Formula & Space group & System & Theory & Remark & Result \\
\hline
La$_2$RhIrGa & P4/nmm & neutral Ga vacancy, μ_Ga at the Ga-rich limit & ML-r²SCAN & - & formation energy 2.58 eV \\
TiIr$_2$Ta$_6$Sn$_3$ & Immm & - & ML-r²SCAN & - & shear modulus 68 GPa \\
AlAs$_{1-x}$Sb$_x$ (x = 0.9375)/InP heterojunction, coherently strained to (001)-oriented InAs & - & - & ML-HSE06 + SOC & this method failed a lab check & electron barrier from the first layer into the second -0.93 eV \\
CsHg$_2$Cl$_5$ & P2$_1$/m & - & ML-r2SCAN+rVV10 & - & mean electron effective mass 0.57 electron masses \\
Ti$_2$AlN(0001) on a LaVO$_4$(001) substrate & - & - & ML-r2SCAN+rVV10 with HSE06 band edges & this method failed a lab check & electron barrier 0.71 eV \\
a-Si$_{21}$S$_{48}$Te$_{31}$ & - & - & ML-r2SCAN+rVV10 & a learned potential made the glass & formation energy -0.34 eV/atom \\
amorphous Ga77Ti23 oxide & - & - & an ML model of a learned potential & - & density 4.34 g/cm³ \\
a-B$_{0.55}$Si$_{0.27}$Al$_{0.18}$O$_{0.702}$N$_{0.622}$ & - & - & ML-r2SCAN+rVV10 & a learned potential made the glass & formation energy -1.87 eV/atom \\
C8H7BrO3 & P1 & - & ML-r2SCAN+rVV10 & - & predicted band gap 3.14 eV \\
CrCo$_6$As$_5$ & R$\bar{3}$ & (01$\bar{1}$2) surface & ML-r²SCAN & - & surface energy 1.18 J/m² \\
Sr$_3$Si$_4$Bi$_7$PO$_{23}$ & I23 & temp. 300 K & ML-r²SCAN & - & isotopically pure lattice thermal conductivity 0.84 W/(m K) \\
amorphous Ba41Al36Zr12P11 oxide & - & - & ML-r2SCAN+rVV10 & a learned potential made the glass & Young's modulus 59 GPa \\